Approximate values from a learned model for known or invented materials.

Within ML-DFT-HSE06, tetragonal SrCaSn2O6 (space group I-42m, tetragonal) is found to have an optical permittivity ε_opt of 3.74. Within ML-DFT-HSE06, orthorhombic ZnAl2P2S (space group Imm2, orthorhombic) is found to have an optical permittivity ε_opt of 6.57.